Neural-network predictions for possibly hypothetical materials:

crystal & theory & remark & VBO (film − the substrate) [eV] \\
\hline
Fd-3m CoCr2O4(100) on Fm-3m Rb2O(111) & ML-r2SCAN+rVV10 with HSE06 band edges & - & -1.41 \\
Fm-3m CaS(100) on Cmc21 SrLa2Nb2O9(100) & ML-r2SCAN+rVV10 with HSE06 band edges & - & 1.81 \\
R-3c IrF3(10-14) on Pca21 HfO2(110) & ML-r2SCAN+rVV10 with HSE06 band edges & - & 1.73 \\
barium zinc fluoride (010) [Cmc2$_1$]/aluminum fluoride (10-14) [R-3c] junction & ML-r2SCAN+rVV10 with HSE06 band edges & - & 1.38 \\
lanthanum oxyorthosilicate (10-1) [P2$_1$/c]/copper indium diselenide (101) [I-42d] junction & ML-r2SCAN+rVV10 with HSE06 band edges & - & -2.35 \\
Hf$_2$N$_2$S(01-11) [P-3m1]/tantalum(V) nitride (001) [Cmcm] junction & ML-r2SCAN+rVV10 with HSE06 band edges & - & 0.77 \\
thallium indium diselenide (100) [I4/mcm]/cadmium selenide (11-20) [P6$_3$mc] junction & ML-r2SCAN+rVV10 with HSE06 band edges & - & 0.35 \\
lanthanum oxybromide (001) [P4/nmm]/Mg$_2$NF(001) [I4$_1$/amd] junction & ML-r2SCAN+rVV10 with HSE06 band edges & - & -3.22 \\
zinc selenide (100) [F-43m]/KSmS$_2$(10-14) [R-3m] junction & ML-r2SCAN+rVV10 with HSE06 band edges & 4f levels left out & 0.94 \\
germanium dioxide (10-10) [P3$_1$21]/aluminum tantalate (010) [Pbcn] junction & ML-r2SCAN+rVV10 with HSE06 band edges & - & -0.53 \\
zinc fluoride (100) [P4$_2$/mnm]/hafnium germanate (110) [I4$_1$/amd] junction, coincidence cell 2 & ML-r2SCAN+rVV10 with HSE06 band edges & - & -1.22 \\
CaMg$_2$Sb$_2$(0001) [P-3m1]/zinc monoantimonide (001) [Pbca] junction & ML-r2SCAN+rVV10 with HSE06 band edges & - & -0.05 \\
praseodymium scandate (100) [Pnma]/molybdenum disulfide (0001) [P6$_3$/mmc] junction & ML-r2SCAN+rVV10 with HSE06 band edges & 4f levels left out & -1.30 \\
RbErS$_2$(10-14) [R-3m]/lead sulfide (100) [Fm-3m] junction & ML-r2SCAN+rVV10 with HSE06 band edges & 4f levels left out & -1.27 \\
cesium lead chloride (100) [Pm-3m]/germanium selenide (100) [Pnma] junction & ML-r2SCAN+rVV10 with HSE06 band edges & - & -0.01 \\
Fm-3m LiBr(100) on Pbcn CaB2O4(001) & ML-r2SCAN+rVV10 with HSE06 band edges & - & 1.09 \\